Values estimated by a neural network for real and hypothetical materials (not simulated directly)

Bi₂SnAg₉NbTi₅ (space group P6₃/mmc) by ML-r2SCAN → absorptive part of the interband relative permittivity at 5 eV 8.04